# Machine-learning estimates for materials that may not exist

With ML-r2SCAN+rVV10 with HSE06 band edges, we obtain for Tl(0001) on Ta3N5(110) (pseudobrookite structure) a ΦBn of 0.27 eV.
With ML-HSE06 with spin-orbit coupling, we obtain for Li2InIO6 [P-1, No. 2] an estimated Eg of 3.58 eV.
With ML-r²SCAN, we obtain for NaN6 [P6/mmm, No. 191] a shear modulus of 10.6 GPa.
With ML-r2SCAN+rVV10, we obtain for ML tungsten diselenide on an iron(110) electrode an unrelaxed W_sep of 1.19 J/m2.
Calculations on a sodium niobate/lead zirconate heterostructure, coherently strained to (001)-oriented LaSc0.75In0.25O3 with an ML model of a dielectric-dependent hybrid + spin-orbit coupling (remark: this method failed a lab check) yield a conduction band offset Ec(PbZrO3) − Ec(NaNbO3) of 1.02 eV.
Calculations on Ni_In in ZrAuIn [F-43m, No. 216] (in the growth that favours it most) with ML-r2SCAN with HSE06 band edges (remark: further charges may be stable) yield an E_form (EF at midgap) of 2.76 eV.
With ML-r²SCAN, we obtain for Ca at infinite dilution in Zr [P6_3/mmc, No. 194] a ΔH_sol (elemental solute reference) of 1.10 eV.
Calculations on calcium orthostannate (010)/silica(101) [I-42d] with ML-r2SCAN+rVV10 (remark: this method failed a lab check) yield a work of separation W_sep of 2.63 J/m2.
Calculations on V_Zr^{×} in Y5ZrP6 [C2/m, No. 12] (Zr-rich) with ML-r²SCAN yield a formation energy E_f of 5.58 eV.
Calculations on amorphous Ga77In17Zn6 oxide with ML-r2SCAN+rVV10 (remark: a learned potential made the glass) yield a mass per unit volume of 5.58 g/cm3.
Calculations on Y19Al3Cu11Ir2 [P6_3/mcm, No. 193] with ML-r²SCAN yield a shear modulus of 29.6 GPa.
Calculations on CsTl3As4Se12 [Pm, No. 6] with ML-r2SCAN+rVV10 yield an effective hole mass of 1.47 mₑ.